ML estimates for materials that may not exist:

According to ML-HSE06 hybrid DFT, non-crystalline SiLaO$_x$ (Si:La = 72:28) (remark: a learned potential made the glass) has an estimated gap with tail states of 5.81 eV.
At the ML-r2SCAN meta-GGA level, a dilute solid solution of vanadium in titanium (P6$_3$/mmc) shows a heat of solution from its element of 0.46 eV.
At the ML-r2SCAN meta-GGA level, Zr$_5$Ge$_4$ (Pnma) shows a bulk modulus of 130 GPa.
At the ML-r2SCAN with HSE06 band edges level, Gd at the Sr position in WSrBa$_2$O$_6$ (C2/m) (in the growth that favours it most) (remark: further charges may be stable) shows a formation energy with Fermi level in mid gap of -1.91 eV.
According to ML-r2SCAN meta-GGA, a-Al$_2$O$_3$ with a crystalline RuTi overlayer, with 2 O/nm² at the interface (remark: a learned potential made the glass) has a unrelaxed work of separation of 3.22 J/m².
According to ML-r2SCAN meta-GGA, the (2-11) surface of Hf7TiO16 (P1) (from the bulk band edges) has an ionization energy of 6.68 eV.
At the ML-r2SCAN+U level, BiSr2BP2O10 (P21/m) (remark: without LO-TO splitting) shows a top optical phonon of 1237 cm-1.
According to ML-r2SCANh, In$_4$BaMgGe$_2$N$_8$ (Pc) has a static permittivity of 13.3.
At the ML-r2SCAN+rVV10 level, rhombohedral Pt$_3$Te$_4$(0001) grown on tetragonal ZnP$_2$(001) (remark: this method failed a lab check) shows a work of separation of 0.50 J/m².
According to ML-r2SCAN meta-GGA, Hf3Ni3Po4 (I-43d) has an estimated band gap of 0.62 eV.
According to ML-r2SCAN meta-GGA, non-crystalline Hf-Zr-O-N (cation ratio Hf:Zr = 91:9, N/(N+O) = 0.5) (remark: a learned potential made the glass) has a static dielectric constant of 25.7.
According to ML-r2SCAN+rVV10, tetragonal MgAs$_4$(100) grown on monoclinic Ga$_4$GeO$_8$(001) (remark: this method failed a lab check) has a work of separation of 0.95 J/m².